| crystal | space group | functional | remark | result |
|---|---|---|---|---|
| VNiNbGa | P6_3mc, no. 186 | ML-DFT (r2SCAN) | - | reflectance (633 nm) 55.6 % |
| SeS3 | P6/mmm, no. 191 | ML-DFT (r2SCAN) | - | hole mass (in the ab plane) 1.03 m_e |
| BaMg4SiPd3Ru | I-4m2, no. 119 | ML-DFT (r2SCAN) | - | interband ε2 (0.75 eV) 37.8 |
| a-SiAlSrON (19.5 at.% Si, 10.5 at.% Al, 9 at.% Sr, 55.5 at.% O and 5.5 at.% N) | - | ML-r²SCAN with HSE06's shift | a learned potential made the glass; this method failed a lab check | refractive index at 633 nm 1.624 |